Cu3Au(111) bonded to CaTiO3(001) by ML-r²SCAN+rVV10 (remark: this method failed a lab check) → interfacial work of separation 0.88 J/m^2
Pt(001) on Al-ended Ti2AlC(0001) (211 MAX structure) by ML-r²SCAN+rVV10 (remark: this method failed a lab check) → interfacial work of separation 5.24 J/m^2